# Machine-learning estimates (not calculations)

ML-DFT-r2SCAN run on TaIr deposited on F-terminated diamond(100) finished: interfacial energy = -1.30 J m-2
ML-DFT-r2SCAN run on ScSb deposited on Si(100), with N segregated at the interface finished: interfacial energy = 0.66 J m-2
ML-DFT-r2SCAN run on YRh₅ deposited on Si(110), with Hf segregated at the interface finished: interfacial energy = -2.92 J m-2
ML-DFT-r2SCAN run on CoAs on 6H-SiC(000-1) finished: interfacial energy = 1.61 J m-2
ML-DFT-r2SCAN run on ZrMo₂ deposited on ZnTe(001) finished: interfacial energy = 0.57 J m-2
ML-DFT-r2SCAN run on Ni3Sb on Si(111), with segregated As finished: interfacial energy = -0.34 J m-2
ML-DFT-r2SCAN run on GdSi deposited on Cd₂SeTe(110) finished: interfacial energy = -0.50 J m-2
ML-DFT-r2SCAN run on CaSi deposited on 4H-SiC(0001̄) finished: interfacial energy = 1.82 J m-2
ML-DFT-r2SCAN run on Dy deposited on GaSb(100) finished: interfacial energy = -2.71 J m-2
ML-DFT-r2SCAN run on Y₃Au₂ deposited on Si(100), with Ga segregated at the interface finished: interfacial energy = -0.37 J m-2
ML-DFT-r2SCAN run on WNi4 on N-terminated diamond(001) finished: interfacial energy = 3.46 J m-2
ML-DFT-r2SCAN run on Ni₂B deposited on GaSb(110) finished: interfacial energy = 0.98 J m-2
ML-DFT-r2SCAN run on YCu₅ deposited on Ge(100) finished: interfacial energy = 0.20 J m-2
ML-DFT-r2SCAN run on TiGa₃ deposited on InP(110) finished: interfacial energy = 0.96 J m-2
ML-DFT-r2SCAN run on Y2Al3 on SiGe(001) finished: interfacial energy = -0.02 J m-2
ML-DFT-r2SCAN run on MoPt₂Si₃ deposited on AlN(0001) finished: interfacial energy = 1.74 J m-2
ML-DFT-r2SCAN run on PdSi deposited on 6H-SiC(0001̄) finished: interfacial energy = 1.62 J m-2
ML-DFT-r2SCAN run on TiGa₃ deposited on c-BN(001) finished: interfacial energy = 3.49 J m-2
ML-DFT-r2SCAN run on Ru deposited on SiGe(100) finished: interfacial energy = 0.20 J m-2
ML-DFT-r2SCAN run on ScCo deposited on Si(111), with P segregated at the interface finished: interfacial energy = -0.45 J m-2
ML-DFT-r2SCAN run on CuAl₂ deposited on 3C-SiC(100) finished: interfacial energy = 1.92 J m-2
ML-DFT-r2SCAN run on WC on ZnSe(001) finished: interfacial energy = 2.60 J m-2
ML-DFT-r2SCAN run on Pt₃Ga deposited on AlGaN₂(0001̄) finished: interfacial energy = 1.32 J m-2
ML-DFT-r2SCAN run on Ta₅B₆ deposited on InP(110) finished: interfacial energy = 1.62 J m-2
ML-DFT-r2SCAN run on ZrCr2 on AlGaN2(000-1) finished: interfacial energy = -0.26 J m-2
ML-DFT-r2SCAN run on Au5Sn on AlN(000-1) finished: interfacial energy = 1.33 J m-2
ML-DFT-r2SCAN run on YCu₅ deposited on InP(100) finished: interfacial energy = -0.13 J m-2
ML-DFT-r2SCAN run on Ti3Ga on 6H-SiC(000-1) finished: interfacial energy = 0.29 J m-2
ML-DFT-r2SCAN run on Ho deposited on AlGaAs₂(001) finished: interfacial energy = -3.04 J m-2
ML-DFT-r2SCAN run on MgY deposited on AlGaAs₂(110) finished: interfacial energy = -1.62 J m-2
ML-DFT-r2SCAN run on Hf3Si2 on AlGaSb2(110) finished: interfacial energy = 1.00 J m-2
ML-DFT-r2SCAN run on Fe₃Ge deposited on 3C-SiC(100) finished: interfacial energy = 2.73 J m-2